According to ML-r2SCAN, amorphous Fe51B38Ta11 (remark: a learned potential made the glass) has an energy of formation of -0.08 eV atom⁻¹.
At the ML-r2SCAN+rVV10 level, amorphous Si63B25P12 oxide (remark: a learned potential made the glass) shows an energy of formation of -2.78 eV atom⁻¹.
According to ML-r2SCAN+rVV10, glassy Al-Zr-O (cation ratio Al:Zr = 69:31) (remark: a learned potential made the glass) has an energy of formation of -3.37 eV atom⁻¹.
At the ML-r2SCAN level, non-crystalline cobalt-iron-zirconium-boron (34 at.% Co, 34 at.% Fe, 12 at.% Zr and 20 at.% B) (remark: a learned potential made the glass) shows an energy of formation of -0.07 eV atom⁻¹.
At the ML-r2SCAN+rVV10 level, amorphous Al47Y25Si17B11 oxynitride with 32% N (remark: a learned potential made the glass) shows an energy of formation of -2.63 eV atom⁻¹.
At the ML-r2SCAN+rVV10 level, glassy Si-Zr-Ti-Al-O (cation ratio Si:Zr:Ti:Al = 55:37:6:2) (remark: a learned potential made the glass) shows an energy of formation of -3.21 eV atom⁻¹.
At the ML-r2SCAN level, non-crystalline cobalt-hafnium-niobium-lanthanum (68 at.% Co, 18 at.% Hf, 9 at.% Nb and 5 at.% La) (remark: a learned potential made the glass) shows an energy of formation of -0.01 eV atom⁻¹.
According to ML-r2SCAN+rVV10, glassy Si20Al11.8B9O34.9N24.3 (remark: a learned potential made the glass) has an energy of formation of -2.10 eV atom⁻¹.
According to ML-r2SCAN+rVV10, glassy Hf33.1Zr5.4O30.8N30.8 (remark: a learned potential made the glass) has an energy of formation of -2.69 eV atom⁻¹.
According to ML-r2SCAN+rVV10, amorphous Ta34Si30N18O18 at 2.204 g/cm³ (remark: a learned potential made the glass) has an energy of formation of -1.09 eV atom⁻¹.
At the ML-r2SCAN+rVV10 level, glassy Si-Al-Ba-O (cation ratio Si:Al:Ba = 57:27:16) (remark: a learned potential made the glass) shows an energy of formation of -3.12 eV atom⁻¹.
At the ML-r2SCAN+rVV10 level, amorphous P41Na36Ba23 oxide (remark: a learned potential made the glass) shows an energy of formation of -2.68 eV atom⁻¹.
At the ML-r2SCAN level, non-crystalline platinum-zirconium-tantalum (49 at.% Pt, 47 at.% Zr and 4 at.% Ta) (remark: a learned potential made the glass) shows an energy of formation of -0.91 eV atom⁻¹.
At the ML-r2SCAN+rVV10 level, glassy boron-carbon-nitrogen (24 at.% B, 69 at.% C and 7 at.% N, density 2.743 g/cm³) (remark: a learned potential made the glass) shows an energy of formation of 0.38 eV atom⁻¹.
According to ML-r2SCAN+rVV10, glassy Si25.3Zr9La4.7O31.7N29.3 (remark: a learned potential made the glass) has an energy of formation of -2.25 eV atom⁻¹.
According to ML-r2SCAN+rVV10, glassy Si23.2Mg13.2Y3.6O50.5N9.6 (remark: a learned potential made the glass) has an energy of formation of -2.74 eV atom⁻¹.
According to ML-r2SCAN+rVV10, amorphous Y39Ti30Al21S10 oxide (remark: a learned potential made the glass) has an energy of formation of -3.43 eV atom⁻¹.
At the ML-r2SCAN+rVV10 level, glassy Al33Zr9.9O33.2N24 (remark: a learned potential made the glass) shows an energy of formation of -2.46 eV atom⁻¹.
According to ML-r2SCAN+rVV10, glassy Ti27Si8.8Zr2.3O33.4N28.5 (remark: a learned potential made the glass) has an energy of formation of -2.37 eV atom⁻¹.
At the ML-r2SCAN+rVV10 level, glassy Hf-Si-In-Sn-O (cation ratio Hf:Si:In:Sn = 68:15:9:8) (remark: a learned potential made the glass) shows an energy of formation of -3.27 eV atom⁻¹.
According to ML-r2SCAN, non-crystalline cobalt-chromium-boron (47 at.% Co, 21 at.% Cr and 32 at.% B) (remark: a learned potential made the glass) has an energy of formation of 0.03 eV atom⁻¹.
According to ML-r2SCAN+rVV10, amorphous Si61Hf39 oxynitride with 10% N (remark: a learned potential made the glass) has an energy of formation of -3.00 eV atom⁻¹.
According to ML-r2SCAN+rVV10, glassy Zr22.5Hf12.1Ba5.6O29.9N29.9 (remark: a learned potential made the glass) has an energy of formation of -2.60 eV atom⁻¹.
According to ML-r2SCAN, non-crystalline hafnium-gallium-niobium (77 at.% Hf, 12 at.% Ga and 11 at.% Nb) (remark: a learned potential made the glass) has an energy of formation of -0.01 eV atom⁻¹.
At the ML-r2SCAN+rVV10 level, amorphous Si56La25Zr19 oxide (remark: a learned potential made the glass) shows an energy of formation of -3.32 eV atom⁻¹.
According to ML-r2SCAN+rVV10, glassy Ge-Ga-Pb-O (cation ratio Ge:Ga:Pb = 64:33:3) (remark: a learned potential made the glass) has an energy of formation of -1.78 eV atom⁻¹.
At the ML-r2SCAN+rVV10 level, glassy germanium-silicon-tellurium-selenium (6 at.% Ge, 11 at.% Si, 6 at.% Te and 77 at.% Se) (remark: a learned potential made the glass) shows an energy of formation of -0.12 eV atom⁻¹.
At the ML-r2SCAN+rVV10 level, glassy germanium-tellurium-sulfur (24 at.% Ge, 51 at.% Te and 25 at.% S) (remark: a learned potential made the glass) shows an energy of formation of -0.06 eV atom⁻¹.
At the ML-r2SCAN+rVV10 level, amorphous Si49As15S17Se19 (remark: a learned potential made the glass) shows an energy of formation of -0.19 eV atom⁻¹.
According to ML-r2SCAN+rVV10, amorphous Al52N48 oxynitride with 11% N (remark: a learned potential made the glass) has an energy of formation of -2.10 eV atom⁻¹.
According to ML-r2SCAN+rVV10, amorphous Zr62Ta33Y5 oxide (remark: a learned potential made the glass) has an energy of formation of -3.46 eV atom⁻¹.
According to ML-r2SCAN+rVV10, amorphous Ge44As8Sb6Te42 (remark: a learned potential made the glass) has an energy of formation of 0.08 eV atom⁻¹.